Q: What does ML-HSE06 + spin-orbit coupling give for the interface of In₀.₅₆₂₅Al₀.₁₈₇₅Ga₀.₂₅As₀.₆₂₅P₀.₃₇₅ with Ga₀.₁₂₅In₀.₈₇₅P, coherently strained to (110)-oriented InAs (remark: this method failed a lab check)?
A: The electron barrier from the first layer into the second is 0.04 eV.

Task: estimate the ML-r2SCAN result for amorphous Mo₅₉N₃₈Pt₃ (remark: a learned potential made the glass).
Answer: formation energy -0.17 eV/atom

Q: What does ML-r2SCAN+rVV10 give for a neutral V_Pd center in YCr₆Pd₃AuSe₁₂ in #47 (Pd-rich)?
A: The formation energy is 0.83 eV.

Task: estimate the ML-r2SCAN+rVV10 result for a neutral V_Ag center in Ag₃Sn₂GeTe₆ in #12 (Ag-rich).
Answer: formation energy 0.32 eV

Q: What does ML-r2SCAN+rVV10 give for Al₄NP₃ in #38?
A: The shear modulus is 58 GPa.

Task: estimate the ML-r2SCAN result for bismuth dissolved at low concentration in Al.
Answer: heat of solution from its element 1.92 eV

Q: What does ML-r2SCAN+rVV10 give for Ca₆GeS₄ in #63?
A: The shear modulus is 32.8 GPa.

Q: What does ML-HSE06 give for Sr₃BiP in #14?
A: The estimated band gap is 1.01 eV.

Task: estimate the ML-r2SCAN result for crystalline IrWN₂ deposited on ZrO₂ (remark: a learned potential made the glass; this method failed a lab check).
Answer: effective work function 4.47 eV

Task: estimate the ML model of the study of a defect (r2SCAN, against HSE06's band edges) result for an O_P center in MgP₂ in #33 (remark: further charges may be stable).
Answer: defect's formation energy in mid-gap, under the growth that favours it 2.89 eV

Q: What does ML-HSE06 give for a V_Ag center in Sm₃AgSiS₇ in #173 (remark: further charges may be stable; 4f levels left out)?
A: The transition level above valence band (+1/0) is 0.45 eV.

Q: What does ML-r2SCAN with HSE06's shift give for amorphous Al67Mg33 oxynitride with 47% N (remark: a learned potential made the glass; this method failed a lab check)?
A: The estimated Tauc gap is 3.77 eV.